These calculated values have been blurred a little, so none is exact

Task: estimate the approximate HSE06 result for F on O's site next to Sc on Hf's site in monoclinic HfO2 (space group P21/c).
Answer: E_B (neutral) 5.58 eV

Q: What does approximate HSE06 give for N at a site normally held by C adjacent to a vacancy on the C sublattice in 4H-SiC?
A: The binding energy in the neutral charge state is 1.82 eV.

Q: What does approximate HSE06 give for the P-on-N substitution paired with one F atom in an interstitial position at nearest-neighbour distance in wurtzite GaN (remark: F_i can rearrange into a lower defect)?
A: The energy gain upon P_N(0) + F_i(-1) → P_N–F_i(-1) is 0.11 eV.